Estimated by a model fitted to DFT

Pm-3m Fe4N(100) on Pm-3m NdCd(110) was studied in surrogate r²SCAN+rVV10, where its work of separation equals 2.97 J/m^2.

Pna21 BiInO3(010) on Pmmn CrSBr(001) was studied in surrogate r²SCAN+rVV10, where its work of separation equals 0.32 J/m^2.

Pm-3m NbRh3(110) on Fd-3m LuRh2(110) was studied in surrogate r²SCAN+rVV10, where its work of separation equals 5.08 J/m^2.

Within surrogate r²SCAN+rVV10, P4/mmm TiAl(101) on Pnma PtGe(001) is found to have a work of separation of 2.81 J/m^2.

Within surrogate r²SCAN+rVV10, Im-3m Fe(110) on P6/mmm SrPd5(10-10) is found to have a work of separation of 3.7 J/m^2.

Within surrogate r²SCAN+rVV10, Pm-3m FeNi3(100) on Pnma SrSnO3(010) (remark: this method failed a lab check: work of separation) is found to have a work of separation of 2.59 J/m^2.

P4/mmm MnPd(110) on I4/mmm VNi3(001) was studied in surrogate r²SCAN+rVV10, where its work of separation equals 4.14 J/m^2.

Within surrogate r²SCAN+rVV10, P63/mcm Hf5Ge3(10-10) on Cmcm ScSi(010) is found to have a work of separation of 2.89 J/m^2.

Within surrogate r²SCAN+rVV10, I41md TaAs(103) on Ibam Ba2ZnBi2(110) (remark: this method failed a lab check: work of separation) is found to have a work of separation of 1 J/m^2.

P-3m1 Sc2C(0001) on P42/mnm V8N(100) was studied in surrogate r²SCAN+rVV10, where its work of separation equals 3.22 J/m^2.

Within surrogate r²SCAN+rVV10, Fm-3m DyH2(111) on Cmcm CaSO4(100) (remark: this method failed a lab check: work of separation) is found to have a work of separation of 0.85 J/m^2.

Fd-3m Ge(100) on Fm-3m Li2Te(111) was studied in surrogate r²SCAN+rVV10, where its work of separation equals 0.53 J/m^2.

Within surrogate r²SCAN+rVV10, Pm-3m TiRe(110) on Fm-3m Rh(100) is found to have a work of separation of 5.94 J/m^2.

Within surrogate r²SCAN+rVV10, Fm-3m HgPo(100) on P63/mmc Hf(10-10) is found to have a work of separation of 2.9 J/m^2.

P63/mmc Ti2AlC(0001) on P63/mmc MoS2(0001) was studied in surrogate r²SCAN+rVV10 (remark: this method failed a lab check: work of separation), where its work of separation equals 3.19 J/m^2.

Fm-3m Cu(100) on P63/mmc Ti(0001) was studied in surrogate r²SCAN+rVV10, where its work of separation equals 4.25 J/m^2.

Within surrogate r²SCAN+rVV10, Pm-3m MgPd(110) on P-3m1 Ti2O(10-10) is found to have a work of separation of 3.17 J/m^2.

Within surrogate r²SCAN+rVV10, a Sr(111)/zinc blende-structured BN(110) stack (remark: this method failed its lab check) is found to have a work of separation of 1.39 J/m^2.

Within surrogate r²SCAN+rVV10, Pm-3m K3AuO(110) on Ia-3 Dy2O3(110) is found to have a work of separation of 0.99 J/m^2.

P21/c La2Si2O7(001) on Pm-3m KMgF3(100) was studied in surrogate r²SCAN+rVV10, where its work of separation equals 0.86 J/m^2.

Within surrogate r²SCAN+rVV10, F-43m AlSb(100) on Fm-3m GeTe(100) is found to have a work of separation of 0.89 J/m^2.

P42/n Zr3Ge(100) on R-3m CdCN2(01-12) was studied in surrogate r²SCAN+rVV10 (remark: this method failed a lab check: work of separation), where its work of separation equals 2.25 J/m^2.

Pm-3m TlCl(110) on F-43m CuI(110) was studied in surrogate r²SCAN+rVV10, where its work of separation equals 0.29 J/m^2.

Pm-3m ScAl3(100) on I4/mmm MoSi2(110) was studied in surrogate r²SCAN+rVV10, where its work of separation equals 2.94 J/m^2.